Estimated by a model fitted to DFT

With surrogate r2SCAN+rVV10, we obtain for an antifluorite Ir₂P(111)/monoclinic LaNbO₄(221̄) stack (remark: this method failed a lab check: work of separation) a work of separation of 1.14 J/m². With surrogate r2SCAN+rVV10, we obtain for a rhombohedral RbNdS₂(101̄4)/monoclinic BaBiO₃(111) stack a work of separation of 1.05 J/m². Calculations on Pm-3m FeRh(100) on P42/mnm TaO2(110) with surrogate r2SCAN+rVV10 yield a work of separation of 2.55 J/m². With surrogate r2SCAN+rVV10, we obtain for a rhombohedral YOF(0001)/hexagonal InGaO₃(101̄2) stack a work of separation of 1.17 J/m². Calculations on a cubic YMg(110)/hexagonal LaCu₂(101̄1) stack with surrogate r2SCAN+rVV10 yield a work of separation of 2.1 J/m². Calculations on a cubic InAs(110)/tetragonal ZnGeP₂(110) stack with surrogate r2SCAN+rVV10 yield a work of separation of 0.94 J/m². Calculations on an orthorhombic BaPd(010)/hexagonal NbB₂(0001) stack with surrogate r2SCAN+rVV10 yield a work of separation of 1.78 J/m². With surrogate r2SCAN+rVV10, we obtain for Mg(0001) on CaO(110) (rock salt structure) (remark: this method failed a lab check: a work of adhesion's change between two substrates) a work of separation of 1.32 J/m². With surrogate r2SCAN+rVV10, we obtain for a bcc Cs(100)/cubic ThN(111) stack a work of separation of 0.86 J/m². Calculations on a cubic YB₆(111)/cubic Fe₃O₄(111) stack with surrogate r2SCAN+rVV10 yield a work of separation of 2.73 J/m². Calculations on P63/m Nb3S4(10-10) on P6/mmm AlB2(10-11) with surrogate r2SCAN+rVV10 yield a work of separation of 1.67 J/m². With surrogate r2SCAN+rVV10, we obtain for AgMg(110)/Sc₂O₃(110) (remark: this method failed a lab check: a work of adhesion's change between two substrates) a work of separation of 1.35 J/m². Calculations on a tetragonal MnPd(001)/tetragonal ZrSiSe(001) stack with surrogate r2SCAN+rVV10 yield a work of separation of 1.39 J/m². With surrogate r2SCAN+rVV10, we obtain for a monoclinic Pt₃Si(111̄)/cubic ZrIr₃(111) stack a work of separation of 4.77 J/m². Calculations on a tetragonal TaRu(101)/cubic YPt₃(100) stack with surrogate r2SCAN+rVV10 yield a work of separation of 4.97 J/m². Calculations on Fm-3m Pt(111) on Pm-3m LaPb3(100) with surrogate r2SCAN+rVV10 yield a work of separation of 3.45 J/m². Calculations on P63/mmc Cd(10-10) on P63/mmc Nb2AlC(0001) with surrogate r2SCAN+rVV10 yield a work of separation of 3.45 J/m². Calculations on Fm-3m PbF2(111) on C2221 Y3TaO7(110) with surrogate r2SCAN+rVV10 yield a work of separation of 1.41 J/m². With surrogate r2SCAN+rVV10, we obtain for a cubic SrS(100)/cubic K₂PtCl₆(100) stack a work of separation of 0.25 J/m². Calculations on Zn(0001)/Ta-terminated Ta₂N(101̄1) with surrogate r2SCAN+rVV10 (remark: this method has passed no lab check, and failed one on pairs that react) yield a work of separation of 3.43 J/m². Calculations on R-3m Bi3Se4(0001) on Pnma NiSi(111) with surrogate r2SCAN+rVV10 yield a work of separation of 1.45 J/m². With surrogate r2SCAN+rVV10, we obtain for Fe(110)/SrO(110) (remark: this method failed a lab check: a work of adhesion's change between two substrates) a work of separation of 1.51 J/m². Calculations on a face-centered cubic Pt(110)/monoclinic MgV₂O₆(001) stack with surrogate r2SCAN+rVV10 (remark: this method failed a lab check: work of separation) yield a work of separation of 1.18 J/m². With surrogate r2SCAN+rVV10, we obtain for a tetragonal Hf₂Si(001)/cubic RuAl(110) stack a work of separation of 4.57 J/m². With surrogate r2SCAN+rVV10, we obtain for Pmc21 AlGaN2(010) [wurtzite (10-10)] on I-42d MgSiAs2(100) a work of separation of 1.77 J/m². Calculations on a tetragonal Sr₂Nb₅O₉(001)/zircon-type CaCrO₄(101) stack with surrogate r2SCAN+rVV10 (remark: this method failed a lab check: work of separation) yield a work of separation of 1.64 J/m². Calculations on a bcc Cr(110)/γ-Sr₂GeSe₄(100) stack with surrogate r2SCAN+rVV10 (remark: this method failed a lab check: work of separation) yield a work of separation of 1.44 J/m². With surrogate r2SCAN+rVV10, we obtain for a tetragonal WSi₂(001)/cubic KCl(100) stack (remark: this method failed a lab check: work of separation) a work of separation of 0.28 J/m². With surrogate r2SCAN+rVV10, we obtain for an orthorhombic Ti₆Ge₅(110)/ζ-Fe2N-type V₂C(110) stack a work of separation of 4.39 J/m². Calculations on Pm-3m PrMg(100) on R-3m Bi2Te2Se(0001) with surrogate r2SCAN+rVV10 (remark: this method failed a lab check: work of separation) yield a work of separation of 1.9 J/m². Calculations on I4/mcm TlInSe2(110) on F-43m YNiSb(110) with surrogate r2SCAN+rVV10 yield a work of separation of 1.43 J/m². With surrogate r2SCAN+rVV10, we obtain for a cubic Li₂Se(110)/pyrochlore Lu₂Sn₂O₇(110) stack a work of separation of 0.75 J/m².